Estimates for ideal, clean interfaces

Q: What does ML-estimated r2SCAN+rVV10 give for the Pmmn Cu<sub>3</sub>Sn(021)/Cmc2<sub>1</sub> tungsten diphosphide (111) interface?
A: The interface separation energy is 2.19 J m⁻².